Surrogate-model predictions for known or invented materials

* BeThPO4N (P2_1/c, #14): ML-HSE electronic permittivity 3.82
* LuCaO3 (P21/c): ML-r2SCAN+U and PBEsol+U electronic permittivity 4.21
* FrCu2AsS4 (I-42m, #121): ML-r²SCAN electronic permittivity by r2SCAN 7.10
* Ag2ZnGeTeSe3 (Cm, #8): ML-r²SCAN electronic permittivity by r2SCAN 10.0